Formula & Functional & Remark & Result \\
\hline
MgO(100)/Y2SiO5(20-1) & ML-r²SCAN+rVV10 with HSE06 band edges & - & valence band lineup (MgO measured from Y2SiO5) 0.7 eV \\
SrCl2(110)/SrO(100) & ML-r²SCAN+rVV10 with HSE06 band edges & - & valence band lineup (SrCl2 measured from SrO) -1.7 eV \\
MgWO4(110)/NiWO4(120), lattice match 2 & ML-r²SCAN+rVV10 with HSE06 band edges & - & valence band lineup (MgWO4 measured from NiWO4) -1.0 eV \\
In4Sn3O12(01-1)/CaCrO4(100) & ML-r²SCAN+rVV10 with HSE06 band edges & - & valence band lineup (In4Sn3O12 measured from CaCrO4) 0.5 eV \\
I23 Bi12SiO20(100) on Pm-3m KTaO3(110) & ML-r²SCAN+rVV10 with HSE06 band edges & - & valence band lineup (Bi12SiO20 measured from KTaO3) 0.6 eV \\
R-3m TlBiTe2(10-14) on I-42d AgInTe2(001), fit 2 & ML-r²SCAN+rVV10 with HSE06 band edges & - & valence band lineup (TlBiTe2 measured from AgInTe2) 0.1 eV \\
NaI(100)/ScAlN2(010) [wurtzite (10-10)] & ML-r²SCAN+rVV10 with HSE06 band edges & - & valence band lineup (NaI measured from ScAlN2) -1.4 eV \\
SrP(10-10)/tetragonal PbTiO3(210) & ML-r²SCAN+rVV10 with HSE06 band edges & - & valence band lineup (SrP measured from PbTiO3) 2.0 eV \\
Bi2OS2(001)/trigonal GeO2(10-10) & ML-r²SCAN+rVV10 with HSE06 band edges & - & valence band lineup (Bi2OS2 measured from GeO2) 2.9 eV \\
P42/mnm GeO2(110) on I-4 BAsO4(100) & ML-r²SCAN+rVV10 with HSE06 band edges & - & valence band lineup (GeO2 measured from BAsO4) 1.8 eV \\
BaS(100)/Bi2Se3(0001) & ML-r²SCAN+rVV10 with HSE06 band edges & - & valence band lineup (BaS measured from Bi2Se3) 0.4 eV \\
Cmcm TlI(111) on P-31m SrSb2O6(11-20), fit 3 & ML-r²SCAN+rVV10 with HSE06 band edges & - & valence band lineup (TlI measured from SrSb2O6) 2.8 eV \\
P63/mmc MoTe2(0001) on P-421m BaS3(001) & ML-r²SCAN+rVV10 with HSE06 band edges & - & valence band lineup (MoTe2 measured from BaS3) 1.4 eV \\
InNbO4(110)/Si(100), lattice match 3 & ML-r²SCAN+rVV10 with HSE06 band edges & - & valence band lineup (InNbO4 measured from Si) -3.6 eV \\
Te2SO7(010)/SnO2(100), lattice match 3 & ML-r²SCAN+rVV10 with HSE06 band edges & - & valence band lineup (Te2SO7 measured from SnO2) -1.0 eV \\
Sc2O3(110)/Cu3VSe4(110) & ML-r²SCAN+rVV10 with HSE06 band edges & - & valence band lineup (Sc2O3 measured from Cu3VSe4) -2.3 eV \\
Pmn21 Cu2CdSiS4(010) on F-43m CdTe(111)A, fit 3 & ML-r²SCAN+rVV10 with HSE06 band edges & - & valence band lineup (Cu2CdSiS4 measured from CdTe) -0.7 eV \\
Pnma BaCl2(001) on I-42d CuGaSe2(110) & ML-r²SCAN+rVV10 with HSE06 band edges & - & valence band lineup (BaCl2 measured from CuGaSe2) -2.8 eV \\
Ag2SiO3(001)/BaMgF4(010) & ML-r²SCAN+rVV10 with HSE06 band edges & - & valence band lineup (Ag2SiO3 measured from BaMgF4) 4.0 eV \\
SrS(100)/SrSb2O6(11-20) & ML-r²SCAN+rVV10 with HSE06 band edges & - & valence band lineup (SrS measured from SrSb2O6) 2.2 eV \\
YN(100)/BaHI(001) & ML-r²SCAN+rVV10 with HSE06 band edges & - & valence band lineup (YN measured from BaHI) 2.5 eV \\
NdBO3(100)/FeP2(101) & ML-r²SCAN+rVV10 with HSE06 band edges & 4f levels left out & valence band lineup (NdBO3 measured from FeP2) -2.8 eV \\
CaPtO3(110)/cubic C(100), lattice match 3 & ML-r²SCAN+rVV10 with HSE06 band edges & - & valence band lineup (CaPtO3 measured from C) 0.3 eV \\
I-42m Cu2CdSiTe4(110) on R-3m Ba3V2O8(0001) & ML-r²SCAN+rVV10 with HSE06 band edges & - & valence band lineup (Cu2CdSiTe4 measured from Ba3V2O8) 2.2 eV \\